Values estimated by a neural network for materials that may not exist

## Mn₂ZnPbS₄ [I4̄2m]
ML-r²SCAN shifted to the HSE06 gap results
zero-frequency electronic refractive index: 2.59

## C₁₁H₉N₅O [P2₁]
ML-r²SCAN+rVV10 shifted to the HSE06 gap results
zero-frequency electronic refractive index: 1.83